Estimated by a model fitted to DFT

At the ML-estimated HSE06 hybrid DFT level, Mn on Ga's site next to interstitial Cr in wurtzite GaN [P63mc] (remark: shallow levels aren't counted) shows an E(2+/+) - E_VBM of 1.06 eV.